Machine-learning estimates, not calculations

Within ML-r2SCAN+rVV10, a C49 ZrSi₂(001)/fcc Co(111) stack is found to have an interface separation energy of 3.6 J/m². an α-Ti₂Se(010)/cubic VN(100) stack was studied in ML-r2SCAN+rVV10, where its interface separation energy equals 2.2 J/m². an orthorhombic Co₂Si(100)/B20 PdGa(110) stack was studied in ML-r2SCAN+rVV10, where its interface separation energy equals 3.7 J/m². Within ML-r2SCAN+rVV10, a bcc V(100)/orthorhombic Nb₂C(100) stack is found to have an interface separation energy of 4.7 J/m².